Surrogate-model predictions

zinc-blende GaSb in F-43m, interstitial F next to interstitial Li / ML-hybrid DFT (HSE06) / binding energy (positive if they attract) (F_i(-1) + Li_i(+1) → F_i–Li_i(0)): 0.46 eV
monoclinic hafnium oxide in P21/c, Cu_Hf-S_O complex / estimated hybrid DFT (HSE06) / binding energy (positive if they attract) (between neutral defects): 4.15 eV
zinc-blende silicon carbide, Mg_C-K_i complex / ML-estimated hybrid DFT (HSE06) / binding energy (positive if they attract) (between neutral defects): 2.14 eV
IGZO in P2/m, Y_Zn-Y_Zn complex, ordered alloy phase / ML-hybrid DFT (HSE06) / binding energy (positive if they attract) (Y_Zn(+1) + Y_Zn(+1) → Y_Zn–Y_Zn(+2)): -0.22 eV
aluminum nitride, Ga_Al-Co_i complex / ML-estimated hybrid DFT (HSE06) / binding energy (positive if they attract) (Ga_Al(0) + Co_i(+2) → Ga_Al–Co_i(+2)): 0.02 eV
gallium nitride, Cl_N-Mg_Ga complex / ML-estimated hybrid DFT (HSE06) / binding energy (positive if they attract) (Cl_N(+2) + Mg_Ga(-1) → Cl_N–Mg_Ga(+1)): 1.37 eV
germanium, Ga_Ge-Se_Ge complex / ML-estimated hybrid DFT (HSE06) / binding energy (positive if they attract) (Ga_Ge(-1) + Se_Ge(+2) → Ga_Ge–Se_Ge(+1)): 0.94 eV
β-Ga2O3 in C2/m, In on Ga's site next to Mo on Ga's site / surrogate hybrid DFT (HSE06) / binding energy (positive if they attract) (between neutral defects): 0 eV
α-quartz silica in P3221, Al_Si-O_Si complex / ML-estimated hybrid DFT (HSE06) / binding energy (positive if they attract) (Al_Si(0) + O_Si(+1) → Al_Si–O_Si(+1)): 1.87 eV
zinc selenide, Al_Zn-Ge_Zn complex / ML-predicted hybrid DFT (HSE06) / binding energy (positive if they attract) (Al_Zn(+1) + Ge_Zn(0) → Al_Zn–Ge_Zn(+1)): 0.2 eV
monoclinic zirconia, S_O-V_O complex / surrogate hybrid DFT (HSE06) / binding energy (positive if they attract) (S_O(+4) + v_O(+2) → S_O–v_O(+6)): -0.65 eV
magnesium oxide, H_i-K_i complex / ML-predicted hybrid DFT (HSE06) / binding energy (positive if they attract) (between neutral defects): 3.15 eV
tetragonal strontium titanate in I4/mcm, Al_Sr-Re_Ti complex / surrogate hybrid DFT (HSE06) / binding energy (positive if they attract) (Fermi level at the host's own trapped hole's level): 0.2 eV
rutile tin dioxide, N_O-H_i complex / surrogate hybrid DFT (HSE06) / binding energy (positive if they attract) (N_O(+4) + H_i(+1) → N_O–H_i(+5)): -1.19 eV
diamond (carbon), Ag_C-N_C complex / ML-estimated hybrid DFT (HSE06) / binding energy (positive if they attract) (Ag_C(-2) + N_C(+1) → Ag_C–N_C(-1)): 5.1 eV
ZnO (zinc monoxide), complex formed by a potassium-for-zinc substitution and a phosphorus-for-oxygen substitution / surrogate hybrid DFT (HSE06) / binding energy (positive if they attract) (K_Zn(+1) + P_O(+3) → K_Zn–P_O(+4)): 4.27 eV